Machine-learning estimates, not calculations

Q: What does ML-HSE06 give for Li substituting for Mo next to a Si_Mo substitution in bulk 2H-MoS2?
A: The binding energy associated with Li_Mo(0) + Si_Mo(0) → Li_Mo–Si_Mo(0) is 1.04 eV.